Estimates, from a fitted model

For each compound: ML-estimated C_44 [GPa]; ML-estimated volume per atom [Å³]
Br4Zr [Pa-3] is 5.6 33.5
Ag1 Sn1 is 23.0 22.2
Ta₀.₉₇Ru₁.₀₃ is 77 15.77
F3 H1 Sr1 is 22.0 13.19
Be₀.₉₅Zn₀.₀₅O is 121 7.43
In₀.₉₄FeCu₂Si₀.₀₆ is 71 13.87
Ge1 Ru3 is 107 13.72
chromium trihydride is 60 6.75
Ga₀.₈Ni₆.₃₂W₀.₈₆₂₄Cr₀.₀₁₇₆ is 123 11.48
Al6 Mn1 Tb2 is 67 18.43
Ga1 Si1 is 40.0 19.12
Al1 Mn1 Pd2 [Fm-3m] is 84 14.64
Ba0.3Sr0.7 is 8.8 57.4
Mo₃Cd₅.₁₃Ta₁.₈₇ is 67 18.19
Al₀.₇₉₂Ga₀.₀₀₈Co₆.₃₂W₀.₈₈ is 159 11.56
Ag1 Al1 Cl6 Cs2 is 6.6 29.8
NNb8 is 50 16.48
Cs1 Lu1 Nb2 S7 is 12.7 26.4
Mn₀.₉₈Fe₀.₀₂Pt is 124 14.46
Pb3CaSn2O6 is 20.6 18.63
Li₀.₀₀₈Ta₀.₀₇₂Al₀.₈₈Ni₃.₀₄ is 127 11.43
La1 Nb2 Ta3 is 31.5 21.0
LaFeCuO4 is 67 11.79
N0.41Ni0.59 is 78 9.27